Formula  Space group  Case  Functional  Remark  Result
Nb3LiO8  #15  Li monovacancy  an ML model of the study of a defect (r²SCAN, against HSE06's band edges, with one trapped carrier's self-interaction removed)  further charges may be stable  ΔEf of the defect at midgap under optimal growth conditions for its formation 1.05 eV
ordered ScAl0.25Ga0.75  #123  -  ML-r2SCAN meta-GGA  -  Drude plasma frequency 3.34 eV
AlAgBa2  #160  interchange of one Ag atom and one Ba atom, charge: 0  ML-r2SCAN meta-GGA  -  site-exchange energy for two neighboring atoms 2.01 eV
InRh3Tm2  #31  -  ML-r2SCAN meta-GGA  -  enthalpy of formation -0.88 eV atom⁻¹
ZnMg2AsN  #2  -  ML-r2SCAN meta-GGA  -  predicted VBM–CBM gap 1.05 eV
Sn2Pd3Ag(001) surface  #44  -  ML-r2SCAN meta-GGA  -  specific surface energy 1.00 J m-2
PuNa2S3  #12  Li substitutional on Pu  ML-HSE06 hybrid DFT  further charges may be stable  trap level Et − Ev (0/-) 0.57 eV
RhNi3Fe  #1  -  ML-r2SCAN meta-GGA  -  Drude plasma frequency 4.67 eV